Surrogate-model predictions

Task: estimate the ML-predicted DFT-HSE06 result for the Si–vacancy complex (Si<sub>Mo</sub>–V<sub>Mo</sub>) in 2H-MoS<sub>2</sub> (space group P6<sub>3</sub>/mmc).
Answer: E<sub>bind</sub> for (Si<sub>Mo</sub>-V<sub>Mo</sub>)′′ formed from Si<sub>Mo</sub>′ + V<sub>Mo</sub>′ (isolated defects minus complex) 0.93 eV

Task: estimate the ML-predicted DFT-HSE06 result for the Nb–Si complex (Nb<sub>Al</sub>–Si<sub>O</sub>) in alpha-Al<sub>2</sub>O<sub>3</sub> (space group R-3c).
Answer: E<sub>bind</sub> for Fermi energy at the conduction band edge (isolated defects minus complex) 0.33 eV

Q: What does estimated DFT-HSE06 give for Mo on Ga's site next to interstitial C in zinc-blende GaAs (space group F-43m)?
A: The E<sub>bind</sub> for (Mo<sub>Ga</sub>-C<sub>i</sub>)<sup>•</sup> formed from Mo<sub>Ga</sub><sup>•</sup> + C<sub>i</sub><sup>×</sup> (isolated defects minus complex) is 0.81 eV.

Task: estimate the estimated DFT-HSE06 result for Be on Si's site next to interstitial N in α-quartz SiO2 (space group P3221).
Answer: E<sub>bind</sub> for (Be<sub>Si</sub>-N<sub>i</sub>)′ formed from Be<sub>Si</sub>′ + N<sub>i</sub><sup>×</sup> (isolated defects minus complex) 3.42 eV

Task: estimate the ML-DFT-HSE06 result for the C–Se complex (C<sub>Ga</sub>–Se<sub>N</sub>) in hexagonal GaN.
Answer: E<sub>bind</sub> for (C<sub>Ga</sub>-Se<sub>N</sub>)<sup>••</sup> formed from C<sub>Ga</sub><sup>•</sup> + Se<sub>N</sub><sup>•</sup> (isolated defects minus complex) 0.55 eV

Q: What does ML-estimated DFT-HSE06 give for the Ag–Be complex (Ag<sub>C</sub>–Be<sub>Si</sub>) in 3C-SiC (space group F-43m)?
A: The E<sub>bind</sub> for (Ag<sub>C</sub>-Be<sub>Si</sub>)′′ formed from Ag<sub>C</sub><sup>×</sup> + Be<sub>Si</sub>′′ (isolated defects minus complex) is 1.96 eV.

Q: What does surrogate DFT-HSE06 give for the S–Sn complex (S<sub>N</sub>–Sn<sub>Al</sub>) in wurtzite AlN (space group P6<sub>3</sub>mc)?
A: The E<sub>bind</sub> for (S<sub>N</sub>-Sn<sub>Al</sub>)<sup>×</sup> formed from S<sub>N</sub><sup>•</sup> + Sn<sub>Al</sub>′ (isolated defects minus complex) is 1.12 eV.

Q: What does ML-predicted DFT-HSE06 give for the Zn–Cr complex (Zn<sub>Ge</sub>–Cr<sub>i</sub>) in diamond-cubic Ge?
A: The E<sub>bind</sub> for (Zn<sub>Ge</sub>-Cr<sub>i</sub>)′ formed from Zn<sub>Ge</sub>′′ + Cr<sub>i</sub><sup>•</sup> (isolated defects minus complex) is 0.87 eV.

Task: estimate the ML-DFT-HSE06 result for Fe on Ga's site next to Sn on In's site in InGaZnO4 (space group P2/m) (an ordered alloy).
Answer: E<sub>bind</sub> for (Fe<sub>Ga</sub>-Sn<sub>In</sub>)<sup>•</sup> formed from Fe<sub>Ga</sub><sup>×</sup> + Sn<sub>In</sub><sup>•</sup> (isolated defects minus complex) -0.02 eV

Task: estimate the ML-DFT-HSE06 result for Pd on Si's site next to interstitial Mn in diamond cubic Si (space group Fd-3m).
Answer: E<sub>bind</sub> for (Pd<sub>Si</sub>-Mn<sub>i</sub>)<sup>••</sup> formed from Pd<sub>Si</sub><sup>×</sup> + Mn<sub>i</sub><sup>••</sup> (isolated defects minus complex) 0.93 eV

Q: What does ML-predicted DFT-HSE06 give for the K–N complex (K<sub>Si</sub>–N<sub>i</sub>) in zinc-blende Si<sub>0.5</sub>Ge<sub>0.5</sub> (long-range-ordered alloy)?
A: The E<sub>bind</sub> for (K<sub>Si</sub>-N<sub>i</sub>)′ formed from K<sub>Si</sub>′ + N<sub>i</sub><sup>×</sup> (isolated defects minus complex) is 0.95 eV.

Task: estimate the surrogate DFT-HSE06 result for the Cl–Be complex (Cl<sub>O</sub>–Be<sub>i</sub>) in wurtzite ZnO.
Answer: E<sub>bind</sub> for (Cl<sub>O</sub>-Be<sub>i</sub>)<sup>•••</sup> formed from Cl<sub>O</sub><sup>•</sup> + Be<sub>i</sub><sup>••</sup> (isolated defects minus complex) -1.07 eV

Q: What does ML-estimated DFT-HSE06 give for the C–Na complex (C<sub>As</sub>–Na<sub>i</sub>) in zinc-blende BAs?
A: The E<sub>bind</sub> for (C<sub>As</sub>-Na<sub>i</sub>)<sup>×</sup> formed from C<sub>As</sub>′ + Na<sub>i</sub><sup>•</sup> (isolated defects minus complex) is 0.67 eV.

Task: estimate the estimated DFT-HSE06 result for the Be–Sr complex (Be<sub>Hf</sub>–Sr<sub>Hf</sub>) in ferroelectric orthorhombic HfO<sub>2</sub>.
Answer: E<sub>bind</sub> for (Be<sub>Hf</sub>-Sr<sub>Hf</sub>)<sup>×</sup> formed from Be<sub>Hf</sub><sup>×</sup> + Sr<sub>Hf</sub><sup>×</sup> (isolated defects minus complex) 2.13 eV

Q: What does estimated DFT-HSE06 give for the Y–Zr complex (Y<sub>Zr</sub>–Zr<sub>i</sub>) in ordered Hf<sub>0.5</sub>Zr<sub>0.5</sub>O<sub>2</sub> (space group Pc) (long-range-ordered alloy)?
A: The E<sub>bind</sub> for Fermi level at the host's own trapped hole's level (isolated defects minus complex) is 0.65 eV.

Task: estimate the ML-DFT-HSE06 result for the Cl–Sn complex (Cl<sub>N</sub>–Sn<sub>Si</sub>) in sinoite (Si<sub>2</sub>N<sub>2</sub>O).
Answer: E<sub>bind</sub> for (Cl<sub>N</sub>-Sn<sub>Si</sub>)′′ formed from Cl<sub>N</sub><sup>×</sup> + Sn<sub>Si</sub>′′ (isolated defects minus complex) 1.32 eV

Task: estimate the ML-predicted DFT-HSE06 result for Y on Si's site next to Zr on Si's site in beta-Si3N4 (space group P63/m).
Answer: E<sub>bind</sub> for (Y<sub>Si</sub>-Zr<sub>Si</sub>)′′ formed from Y<sub>Si</sub>′ + Zr<sub>Si</sub>′ (isolated defects minus complex) -0.31 eV

Q: What does estimated DFT-HSE06 give for the Cl–F complex (Cl<sub>i</sub>–F<sub>i</sub>) in cubic InP (space group F-43m)?
A: The E<sub>bind</sub> for (Cl<sub>i</sub>-F<sub>i</sub>)<sup>×</sup> formed from Cl<sub>i</sub><sup>•</sup> + F<sub>i</sub>′ (isolated defects minus complex) is 0.87 eV.

Task: estimate the ML-estimated DFT-HSE06 result for the Ti–vacancy complex (Ti<sub>Ge</sub>–V<sub>Ge</sub>) in α-quartz GeO<sub>2</sub> (space group P3<sub>1</sub>21).
Answer: E<sub>bind</sub> for (Ti<sub>Ge</sub>-V<sub>Ge</sub>)′′ formed from Ti<sub>Ge</sub><sup>×</sup> + V<sub>Ge</sub>′′ (isolated defects minus complex) 1.08 eV

Task: estimate the ML-predicted DFT-HSE06 result for Li on Zr's site next to W on Zr's site in monoclinic ZrO2 (space group P21/c).
Answer: E<sub>bind</sub> for (Li<sub>Zr</sub>-W<sub>Zr</sub>)′ formed from Li<sub>Zr</sub>′′′ + W<sub>Zr</sub><sup>••</sup> (isolated defects minus complex) 1.62 eV

Task: estimate the ML-predicted DFT-HSE06 result for F on Te's site next to interstitial H in ZnTe (space group F-43m).
Answer: E<sub>bind</sub> for (F<sub>Te</sub>-H<sub>i</sub>)′′ formed from F<sub>Te</sub>′ + H<sub>i</sub>′ (isolated defects minus complex) 0.55 eV

Task: estimate the ML-estimated DFT-HSE06 result for the Mo–S complex (Mo<sub>Ga</sub>–S<sub>O</sub>) in beta-Ga<sub>2</sub>O<sub>3</sub> (space group C2/m).
Answer: E<sub>bind</sub> for (Mo<sub>Ga</sub>-S<sub>O</sub>)<sup>•••••</sup> formed from Mo<sub>Ga</sub><sup>•••</sup> + S<sub>O</sub><sup>••</sup> (isolated defects minus complex) -1.44 eV

Q: What does ML-estimated DFT-HSE06 give for a vacancy of W next to interstitial F in 2H-WSe2 (space group P63/mmc)?
A: The E<sub>bind</sub> for (V<sub>W</sub>-F<sub>i</sub>)′′ formed from V<sub>W</sub>′ + F<sub>i</sub>′ (isolated defects minus complex) is 0.26 eV.

Q: What does ML-DFT-HSE06 give for the K–Ti complex (K<sub>In</sub>–Ti<sub>In</sub>) in bixbyite In<sub>2</sub>O<sub>3</sub>?
A: The E<sub>bind</sub> for Fermi energy at mid-gap (isolated defects minus complex) is 1.09 eV.